These calculated values have been blurred a little, so none is exact.

[approximate r²SCAN] The segregation energy (from the interior of Al0.5Ga0.5As) for Bi in place of As at the interface of Al0.5Ga0.5As on GaAs(001) (0.78×10¹⁴ per cm²) is -0.1 eV.
As for Hf on Si's site next to a vacancy of Si in beta-Si3N4 (P63/m) (remark: the host may rearrange around Hf_Si–v_Si(-2); Hf_Si–v_Si(-4) may not be converged; Hf_Si–v_Si can rearrange into a lower defect), the transition level above valence band (-2/-4) with approximate PBE0 comes out at 3.10 eV.
We consider an Al_Si-V_N pair in beta-Si₃N₄ (P6₃/m, no. 176), for which the approximate HSE06 binding energy (positive if they attract) (Fermi level at the valence band's top) is about 1.40 eV.
This section concerns WSi2N4 on antimonene (remark: this method failed a lab check: barrier for holes), whose hole barrier from the lower sheet into the upper in approximate r2SCAN+rVV10 with HSE06 band edges is about 0.75 eV.
According to approximate r²SCAN, the upper bound on the migration barrier (in all three dimensions) for Si diffusing interstitially in wurtzite AlN (+4 charge state) (remark: r2SCAN's barrier changed by +0.40 eV from the smaller supercell to the larger, so it may not be converged in the cell's size) equals about 2.87 eV.
Approximate HSE06 binding energy (positive if they attract) (Li_Ga(-2) + Si_Ga(+1) → Li_Ga–Si_Ga(-1)) for a Li_Ga-Si_Ga pair in wurtzite GaN (P6₃mc, no. 186): about 1.92 eV.
Next is tantalum containing dissolved boron at 550 kelvin, where approximate r²SCAN puts the segregation energy at the deepest site at about -3.05 eV.
For a C_Si-F_C pair in 4H-SiC (P6₃mc, no. 186), approximate HSE06 gives the transition level above valence band (+3/+2) as 0.35 eV.
What does approximate r2SCAN+rVV10 with HSE06 band edges give for the valence offset (film less substrate) of HfSe₃ (001) deposited on Si₂N₂O (110)? 1.37 eV.
